However they are worded, all statements below give machine-learned estimates of the named method's results, not calculations or measurements. Some random noise has been added.

We report the ML-DFT-HSE06 total binding energy (neutral cluster relative to all its separate neutral parts, positive if bound) for a vacancy with one In and one P on neighbouring lattice sites in Si as 3.66 eV.
Next is interstitial fluorine complexed with interstitial sulfur (F_i–S_i) in zinc-blende SiGe (alloy with ordered site occupancy), where ML-DFT-HSE06 puts the binding energy (positive if they attract) (between neutral defects) at about 1.29 eV.
Within ML-DFT-HSE06, the binding energy (positive if they attract) (between neutral defects) for the Li-Zr pair (Li_i–Zr_i) in Ge comes to about 0.6 eV.
The ML-DFT-HSE06 result for the E_b (positive if bound) for neutral pair from neutral constituents of F on Si's site next to S on Si's site in zinc-blende SiGe (F-43m, an ordered alloy) is about 1.45 eV.
When Ni_i–P_Si in zinc-blende SiGe (modeled as an ordered alloy) is treated with ML-DFT-HSE06, the Eb for neutral defects (positive means attraction) is about 0.46 eV.
The ML-DFT-HSE06 prediction for the binding energy (positive if bound) for neutral defects of a manganese interstitial defect complexed with a germanium substitutional in Si is about 0.2 eV.
Next is a complex of one vacancy and one Bi and three S on adjoining lattice sites in diamond-cubic Ge (Fd-3m) (remark: all defects neutral), where ML-DFT-HSE06 puts the total cluster binding energy at 8.3 eV.
The ML-DFT-HSE06 prediction for the binding energy (positive if they attract) (between neutral defects) of interstitial H next to interstitial Mn in diamond cubic Si (Fd-3m) is 1.73 eV.
For a Be-on-Si substitution next to a S-on-Si substitution in zincblende Si0.5Ge0.5 (an ordered alloy), the ML-DFT-HSE06 E_bind for neutral pair from neutral constituents (energy cost of separating the pair) is 2.00 eV.
ML-DFT-HSE06 binding energy of the complex (positive = bound) for neutral pair from neutral constituents for the tantalum–cadmium complex (TaSi–CdSi) in Si: about 1.1 eV.
ML-DFT-HSE06 puts the binding energy (positive if they attract) (between neutral defects) for Se on Ge's site next to interstitial Pt in diamond-cubic Ge (Fd-3m) at 0.76 eV.
Checked the ML-DFT-HSE06 trapping energy (energy released when the neutral cluster binds one more neutral interstitial) for an interstitial molybdenum atom attached to the dopant-decorated vacancy Sb3V in diamond-cubic Ge (Fd-3m) and got 2.0 eV.
Within the ML-DFT-HSE06 approximation, the total binding energy (fully separated minus clustered, neutral charge states throughout) for a vacancy with one In and one Zn on neighbouring lattice sites in α-Ge takes the value 2.1 eV.
Next is the vacancy-centred BeP2V cluster in diamond cubic elemental silicon (No. 227), where ML-DFT-HSE06 puts the vacancy-dopant cluster binding energy (amount by which the neutral cluster lies below all its isolated neutral parts) at about 4.6 eV.
The association energy (neutral defects, positive if bound) obtained with ML-DFT-HSE06 for the N-O pair (Nᵢ–Oᵢ) in zincblende Si₀.₅Ge₀.₅ (ordered alloy structure) is about 1.97 eV.
The ML-DFT-HSE06 functional places the interstitial trapping energy for an interstitial palladium atom bound to a vacancy whose nearest neighbours include two Bi in elemental silicon (remark: all defects neutral) at about 2.1 eV.
According to ML-DFT-HSE06, the pair binding energy (positive = bound) for neutral defects for Fe_Ge-B_Ge in zinc-blende Si0.5Ge0.5 (an ordered alloy) equals about 0.3 eV.
